{"formula": "LaPoI", "sg": "P4/nmm", "xc": "ML-r2SCAN+rVV10", "electron mass (along c) [m_e]": 1.31}
{"formula": "orthorhombic TaTi2O2N3", "sg": "Cmcm", "xc": "ML-DFT (r2SCAN)", "electron mass (along c) [m_e]": 1.62}
{"formula": "tetragonal Ba3At2H3I", "sg": "P-42_1m", "xc": "ML-r2SCAN+rVV10", "electron mass (along c) [m_e]": 0.71}
{"formula": "orthorhombic Ag3Ho2CsS5", "sg": "Cmcm", "xc": "ML-r2SCAN+rVV10", "electron mass (along c) [m_e]": 0.42}
{"formula": "rhombohedral BiYbRa2O6", "sg": "R-3", "xc": "ML-DFT (r2SCAN)", "electron mass (along c) [m_e]": 7.6}
{"formula": "monoclinic TlSc8Rb4K3S16", "sg": "P2/c", "xc": "ML-r2SCAN+rVV10", "electron mass (along c) [m_e]": 1.41}
{"formula": "tetragonal Rb3SeO4F", "sg": "I4/mcm", "xc": "ML-DFT (r2SCAN)", "electron mass (along c) [m_e]": 0.55}
{"formula": "tetragonal MoCrPtO6", "sg": "P4_2nm", "xc": "ML-DFT (r2SCAN)", "electron mass (along c) [m_e]": 2.12}
{"formula": "tetragonal BiSbOTe2", "sg": "P4/nmm", "xc": "ML-r2SCAN+rVV10", "electron mass (along c) [m_e]": 5.3}
{"formula": "rhombohedral WK3O3F3", "sg": "R3", "xc": "ML-DFT (r2SCAN)", "electron mass (along c) [m_e]": 5.5}
{"formula": "tetragonal CoCs3Cl5", "sg": "I4/mcm", "xc": "ML-r2SCAN+U+rVV10", "electron mass (along c) [m_e]": 23.7}
{"formula": "Cs2GeF4", "sg": "Cmcm", "xc": "ML-DFT (r2SCAN)", "electron mass (along c) [m_e]": 1.41}